Estimated by a model fitted to DFT

We ran ML-r2SCAN+rVV10 on a discandium carbide (0001)/barium germanate (001) stack (remark: this method failed a lab check: work of separation) and found that its work of separation is 1.08 J/m².